Output of a DFT surrogate (not simulated directly).

[ML-r²SCAN] Ag₂Cd(HfO₃)₂ (C2/m, no. 12): energy offset of the second conduction band from the first = 2.00 eV
[ML-r²SCAN] Rb₄ZnHg₃As₄O₁₆ (P-1, no. 2): energy offset of the second conduction band from the first = 1.57 eV
[ML-r²SCAN] LiW2O5(AsO4) (P212121): energy offset of the second conduction band from the first = 0.03 eV
[ML-r2SCAN+rVV10] Ag₃BiS₃ (R3c, no. 161): energy offset of the second conduction band from the first = 0.39 eV
[ML-r²SCAN] MgHfMoO₆ (P4₂nm, no. 102): energy offset of the second conduction band from the first = 0.09 eV
[ML-r2SCAN+rVV10] Se₁₂H₆HgF₂N₂O₄ (C2/c, no. 15): energy offset of the second conduction band from the first = 0.01 eV
[ML-r2SCAN+rVV10] Rb₄AtBr₃ (Cmmm, no. 65): energy offset of the second conduction band from the first = 1.18 eV
[ML-r2SCAN+rVV10] RbTlGeSeS₂ (C2/m, no. 12): energy offset of the second conduction band from the first = 0.58 eV
[ML-r2SCAN+rVV10] NaTl2Pb2Cl3F6 (P2/m): energy offset of the second conduction band from the first = 0.38 eV
[ML-r2SCAN+rVV10] ZnCoI₄ (I222, no. 23): energy offset of the second conduction band from the first = 0.19 eV
[ML-r²SCAN] K₅(O₂)Br₃ (P2₁3, no. 198): energy offset of the second conduction band from the first = 0.49 eV
[ML-r²SCAN] RaCdHfZrO₆ (F-43m, no. 216): energy offset of the second conduction band from the first = 0.56 eV
[ML-r2SCAN+rVV10] BaSr₂GeSe₄ (P-6m2, no. 187): energy offset of the second conduction band from the first = 0.64 eV
[ML-r2SCAN+rVV10] C₆H₅Cl₃KNO₅Si (P-1, no. 2): energy offset of the second conduction band from the first = 0.03 eV
[ML-r2SCAN+rVV10] BaTl₂SiS₄ (I222, no. 23): energy offset of the second conduction band from the first = 1.20 eV
[ML-r²SCAN] Sr2Cu7F18 (P-1): energy offset of the second conduction band from the first = 0.04 eV